Approximate values from a learned model (not simulated directly):

ML-DFT-r2SCAN gives barium germanium lanthanum oxide glass (Ba0.41Ge0.35La0.24O1.47) (remark: a learned potential made the glass) a zero-frequency dielectric constant of 15. ML-DFT-r2SCAN predicts that (Hf0.59Zr0.26Si0.15)O2 glass (remark: a learned potential made the glass) has a zero-frequency dielectric constant of 17. ML-DFT-r2SCAN gives tantalum zirconium tellurium oxide glass (Ta0.55Zr0.29Te0.16O2.275) (remark: a learned potential made the glass) a zero-frequency dielectric constant of 20. ML-DFT-r2SCAN predicts that titanium yttrium zirconium lutetium oxide glass (Ti0.53Y0.2Zr0.15Lu0.12O1.84) (remark: a learned potential made the glass) has a zero-frequency dielectric constant of 24. ML-DFT-r2SCAN gives amorphous Si52Ti37Li11 oxide (remark: a learned potential made the glass) a zero-frequency dielectric constant of 9. ML-DFT-r2SCAN predicts that lanthanum phosphorus silicon boron oxide glass (La0.41P0.31Si0.18B0.1O1.9) (remark: a learned potential made the glass) has a zero-frequency dielectric constant of 12. ML-DFT-r2SCAN predicts that amorphous Sn45Zr30Zn25 oxide (remark: a learned potential made the glass) has a zero-frequency dielectric constant of 17. ML-DFT-r2SCAN gives lead aluminum lanthanum oxide glass (Pb0.68Al0.18La0.14O1.16) (remark: a learned potential made the glass) a zero-frequency dielectric constant of 18. ML-DFT-r2SCAN gives tantalum strontium scandium silicon oxide glass (Ta0.41Sr0.41Sc0.11Si0.07O1.74) (remark: a learned potential made the glass) a zero-frequency dielectric constant of 14. ML-DFT-r2SCAN gives indium tin germanium oxide glass (In0.36Sn0.33Ge0.31O1.82) (remark: a learned potential made the glass) a zero-frequency dielectric constant of 13. ML-DFT-r2SCAN predicts that amorphous Zr36Te44Se15S5 (remark: a learned potential made the glass) has a zero-frequency dielectric constant of 22. ML-DFT-r2SCAN predicts that amorphous La46Fe54 at 2.618 g/cm³ (remark: a learned potential made the glass) has a zero-frequency dielectric constant of 17. ML-DFT-r2SCAN predicts that Si:H glass (23 at.% H, mass density 2.319 g cm⁻³) (remark: a learned potential made the glass) has a zero-frequency dielectric constant of 15. ML-DFT-r2SCAN predicts that Zn-Si-Sn-O glass (cation ratio Zn:Si:Sn = 84:9:7) (remark: a learned potential made the glass) has a zero-frequency dielectric constant of 12. ML-DFT-r2SCAN gives amorphous Si65Ge24B11 oxynitride with 41% N (remark: a learned potential made the glass) a zero-frequency dielectric constant of 6.1. ML-DFT-r2SCAN gives Ti-Ta-Hf-O glass (cation ratio Ti:Ta:Hf = 78:11:11) (remark: a learned potential made the glass) a zero-frequency dielectric constant of 28.